monoclinic NiPa₂Se₆ [C2/c]; ML-HSE06 hybrid DFT; estimated band-gap energy 1.3 eV
monoclinic BaCaPdO₃ [C2/m]; ML-r2SCAN meta-GGA; optical dielectric constant 5.5
tetragonal Ta₃V₂Ru(100) [P4/mmm]; ML-r2SCAN meta-GGA; γ_surf 2.9 J/m²
Ta₂Se contact to 1L-Sb₂Te₃; ML-r²SCAN+rVV10 with HSE06 band edges (remark: this method failed a lab check); Schottky barrier to the conduction band -0.3 eV